Estimated by a model fitted to DFT

Calculations on NbAu2 (10-10) [P6/mmm] on top of Se (10-10) [P3121] with ML-predicted r2SCAN+rVV10 (remark: this method failed a lab check: work of separation) yield a work of separation of 3.08 J m⁻².
Calculations on IrGe (011) [Pnma] on top of SrGa4 (103) [I4/mmm] with ML-predicted r2SCAN+rVV10 yield a work of separation of 2.03 J m⁻².